README: all listed values are machine-learned estimates of what the stated method would give and should not be cited as calculations or measurements. Some random noise has been added.

With exchange and correlation described by ML-HSE06, the neutral-pair binding energy for substitutional Mg and a single Pd interstitial side by side in Si is 2.03 eV.
Q: What is the ML-r2SCAN+rVV10 relaxed work of separation for a layer of Cr(110) on a substrate of NbB(111) (CrB structure) with 1.3e15 atoms/cm² of B sandwiched between them (remark: this method has passed no lab check, and failed one on pairs that react)? A: about 4.3 J/m².
The ML-r2SCAN number for the relaxed separation energy per unit area of the Ag(111)/TaN-ended Ta2N(11-21) (ε-Fe2N structure) interface after the addition of H at a coverage of 0.40 ML (remark: not checked against measurements) is 1.61 J/m2.
Q: What is the ML-r2SCAN work of separation for Pb(111) on CaMoO4(112) (scheelite structure) with F at 10.1 atoms per nm² where the two meet (remark: not checked against measurements)? A: about 0.7 J/m².
